However they are worded, all statements below give machine-learned estimates of the named method's results, not calculations or measurements. Some random noise has been added.

If ML-predicted HSE is used for Bi on O's site next to interstitial Li in wurtzite BeO (P63mc), the resulting pairing energy for neutral defects (positive = bound) is 3.6 eV.
What does ML-predicted HSE give for the binding energy (neutral pair from neutral constituents, positive means attraction) of Cr on Zr's site next to Re on Si's site in ZrSiO4 (I41/amd)? about 2.4 eV.
Density functional theory with ML-predicted HSE puts the E_b for neutral defects (energy cost of separating the pair) for a Si–Li defect pair (Si_W–Li_i) in tungstenite (tungsten disulphide) (P63/mmc) at 1.2 eV.
This section concerns an As–S defect pair (As_{O}–S_{O}) in rhombohedral lanthanum aluminium oxide (R-3c), whose complex binding energy (> 0 is attractive) for neutral pair from neutral constituents in ML-predicted HSE is 0.82 eV.
Modelling Zn on Al's site next to interstitial Cu in α-Al2O3 (R-3c) with ML-predicted HSE, one finds that the binding energy (positive if they attract) (between neutral defects) is 6.2 eV.
The Eb for neutral defects (positive if bound) for a Ca(Zn)-Ni(i) pair in cubic TeZn, according to ML-predicted HSE, is 0.55 eV.
As for Si on Te's site next to interstitial Au in zinc-blende CdTe (F-43m), the binding energy (positive if they attract) (between neutral defects) with ML-predicted HSE comes out at 1.7 eV.
For F_O–Ta_i in θ-Al2O3 (C2/m, no. 12), the pairing energy (neutral defects, energy released on pairing) at the ML-predicted HSE level of theory is about -1.00 eV.
[ML-predicted HSE] The binding energy Eb for neutral pair from neutral constituents (isolated defects minus complex) for a Te–Ru defect pair (Te(As)–Ru(i)) in aluminium arsenide is 0.28 eV.
According to ML-predicted HSE, the E$_{bind}$ (neutral defects, energy released on pairing) for the (Cr$_{\mathrm{B}}$ + Pt$_{\mathrm{i}}$) complex in c-BN equals 1.73 eV.
[ML-predicted HSE] The pair binding energy for neutral defects (positive = bound) for Te on O's site next to interstitial Na in rutile GeO2 (P42/mnm) is 0.1 eV.
The ML-predicted HSE pair binding energy (neutral defects, energy released on pairing) for Zr on Zn's site next to interstitial F in InGaZnO4 (P2/m, an ordered alloy) is 4.2 eV.
In this work, the association energy (neutral pair from neutral constituents, positive = bound) for the Cu_i–Pt_i pair in cubic diamond (carbon) at the ML-predicted HSE level is 4.2 eV.
System: interstitial O next to interstitial Zn in beta-Si3N4 (P63/m); functional: ML-predicted HSE; complex binding energy (positive means attraction) for neutral defects: 4.62 eV.
If you need the binding energy for neutral pair from neutral constituents (> 0 is attractive) for the vacancy-chlorine pair (V_N–Cl_N) in zincblende boron nitride, ML-predicted HSE gives 2.9 eV.
For a system consisting of an extra cobalt atom on the monolayer next to one tantalum atom adsorbed on the sheet in ML WSe2, the ML-predicted HSE association energy (energy released on pairing, with all species neutral) is 2.8 eV.
Based on ML-predicted HSE, the pairing energy for neutral defects (energy released on pairing) for the antimony–hydrogen complex (Sb_C–Hᵢ) in 4H-SiC is estimated at about 0.71 eV.
